Task: estimate the ML-HSE result for H(i) in Y3TmIn2Ag6S12 (space group Cmcm) (remark: further charges may be stable; 4f levels left out).
Answer: transition level below conduction band (+1/0) 0.15 eV